Estimates from a network trained on simulations for materials that may not exist.

At the ML-r2SCAN with HSE06 band edges level, N on O's site in BaIn2O4 [P21/c] (remark: further charges may be stable) shows a transition level above valence band (+1/0) of 1.22 eV. According to ML-r2SCAN+rVV10 with HSE06 band edges, Se on S's site in Sn2SeS3 [Cm] (remark: further charges may be stable) has a transition level above valence band (+1/0) of 0.17 eV. According to ML-DD-RSH-CAM, the Sb_Sn defect in Ag₂CdSnSeS₃ [Cm, no. 8] (remark: further charges may be stable) has a transition level above valence band (+1/0) of 1.19 eV. At the ML-HSE level, the V_As defect in Sr₃Al₂As₄ [Pnnm, no. 58] (remark: further charges may be stable) shows a transition level above valence band (+1/0) of 1.13 eV. At the ML-r2SCAN with HSE06 band edges level, the Oᵢ defect in C₆H₆AsBrO₃ [P2₁/c, no. 14] (remark: further charges may be stable) shows a transition level above valence band (+1/0) of 0.54 eV. At the ML-HSE level, the Co_La defect in La₄Si₂O₇Se₃ [I4₁/amd, no. 141] (remark: further charges may be stable) shows a transition level above valence band (+1/0) of 0.01 eV. According to ML-HSE, the Hᵢ defect in Cd₄BeSe₅ [I4̄, no. 82] (remark: further charges may be stable) has a transition level above valence band (+1/0) of 1.70 eV. According to ML-HSE, the V_Ag defect in CaLaAgSeS₂ [Pnma, no. 62] (remark: further charges may be stable) has a transition level above valence band (+1/0) of 0.27 eV.